Estimates for ideal, clean interfaces

| Formula | Theory | Remark | Work of separation [J/m²] |
|---|---|---|---|
| HfSiS (001) (P4/nmm) with a TaMoN (001) (P4/nmm) overlayer | estimated r2SCAN+rVV10 | - | 1 |
| ε-TaN-type TaN (101̄1) covered by Ta (110) | estimated r2SCAN+rVV10 | this method has passed no lab check, and failed one on pairs that react | 4.44 |